Estimates for ideal, clean interfaces

surrogate r2SCAN+rVV10 gives Cu (111) deposited on Ga2Se3 (010) (remark: this method failed a lab check: work of separation) a work of separation of 1.31 J/m².
surrogate r2SCAN+rVV10 predicts that P63/mcm Hf5Ge3(10-10) on I4/mmm Mn2Au(001) has a work of separation of 3.49 J/m².
surrogate r2SCAN+rVV10 predicts that CrB (111) deposited on SrZn2P2 (10-11) (remark: this method failed a lab check: work of separation) has a work of separation of 1.7 J/m².
surrogate r2SCAN+rVV10 gives Pbam Ru5Si3(110) on P-4m2 InGaSb2(100) [zincblende (110)] (remark: this method failed a lab check: work of separation) a work of separation of 2.57 J/m².
surrogate r2SCAN+rVV10 predicts that In (001) deposited on TiO2 (101) [P4_2/mnm] (remark: this method failed a lab check: work of separation) has a work of separation of 0.59 J/m².
surrogate r2SCAN+rVV10 predicts that Mo5Ge3 (100) deposited on Zr (10-10) has a work of separation of 3.62 J/m².
surrogate r2SCAN+rVV10 gives P-3m1 HfSe2(0001) on Cmc21 Ag2GeS3(010) a work of separation of 0.29 J/m².
surrogate r2SCAN+rVV10 gives YGe (001) deposited on TaNi2 (001) a work of separation of 2.88 J/m².
surrogate r2SCAN+rVV10 predicts that PbTe (100) deposited on ThOS (001) has a work of separation of 0.39 J/m².
surrogate r2SCAN+rVV10 predicts that P63/mmc Ru(0001) on P3221 CaIr2P2(10-10) (remark: this method failed a lab check: work of separation) has a work of separation of 2.37 J/m².
surrogate r2SCAN+rVV10 gives Cu3Au(111) on HfO2(001) (tetragonal zirconia structure) (remark: this method failed a lab check: a work of adhesion's change between two substrates) a work of separation of 0.82 J/m².
surrogate r2SCAN+rVV10 gives YCuO2 (10-10) deposited on TiS2 (0001) a work of separation of 0.6 J/m².
surrogate r2SCAN+rVV10 predicts that Mo3Ga (110) deposited on TaC (100) has a work of separation of 3.49 J/m².
surrogate r2SCAN+rVV10 predicts that tetragonal MoO2 (101) deposited on CuInTe2 (110) (remark: this method failed a lab check: work of separation) has a work of separation of 0.88 J/m².
surrogate r2SCAN+rVV10 predicts that RbN3 (100) deposited on SrTa2O6 (101) has a work of separation of 0.71 J/m².
surrogate r2SCAN+rVV10 gives P63/mmc WB2(0001) on Fm-3m Na2S(111) (remark: this method failed a lab check: work of separation) a work of separation of 1.09 J/m².
surrogate r2SCAN+rVV10 predicts that Pd (111) on top of NiGe (111) (MnP type) (remark: this method has passed no lab check, and failed one on pairs that react) has a work of separation of 3.8 J/m².
surrogate r2SCAN+rVV10 gives Fm-3m Ag(111) on P63/mmc Pm(0001) a work of separation of 2.34 J/m².
surrogate r2SCAN+rVV10 predicts that RbLaO2 (0001) deposited on Mg2Si (111) has a work of separation of 0.19 J/m².
surrogate r2SCAN+rVV10 gives hexagonal CdS (10-10) deposited on RbDyS2 (0001) a work of separation of 0.33 J/m².
surrogate r2SCAN+rVV10 gives VNi3 (101) deposited on Sn (101) a work of separation of 3.59 J/m².
surrogate r2SCAN+rVV10 predicts that Pnma Pd3B(001) on I-43d Th3Sb4(110) (remark: this method failed a lab check: work of separation) has a work of separation of 2.3 J/m².
surrogate r2SCAN+rVV10 predicts that Ru4Si3 (001) deposited on Ga2Se3 (010) (remark: this method failed a lab check: work of separation) has a work of separation of 1.77 J/m².
surrogate r2SCAN+rVV10 gives PrMg (111) deposited on CoSn2 (100) a work of separation of 2.46 J/m².
surrogate r2SCAN+rVV10 gives TiSi (110) deposited on CaCl2 (110) (remark: this method failed a lab check: work of separation) a work of separation of 0.51 J/m².
surrogate r2SCAN+rVV10 predicts that LaSb5O12 (10-14) deposited on trigonal La2O3 (0001) has a work of separation of 1.11 J/m².
surrogate r2SCAN+rVV10 predicts that ScPO4 (100) deposited on Sm2O2Te (101) has a work of separation of 0.94 J/m².
surrogate r2SCAN+rVV10 predicts that Fm-3m ZrC(100) on Fd-3m Si(111) (remark: this method failed a lab check: work of separation) has a work of separation of 2.85 J/m².
surrogate r2SCAN+rVV10 gives Ni3Ge (111) deposited on NbGa3 (101) a work of separation of 3.24 J/m².
surrogate r2SCAN+rVV10 predicts that Fm-3m SrS(100) on Cmcm SnSe(111) has a work of separation of 0.46 J/m².
surrogate r2SCAN+rVV10 predicts that Ni2Ge (100) deposited on ThSe (100) has a work of separation of 2.13 J/m².
surrogate r2SCAN+rVV10 predicts that TiAl (101) deposited on Pt2Ge (10-10) has a work of separation of 4.04 J/m².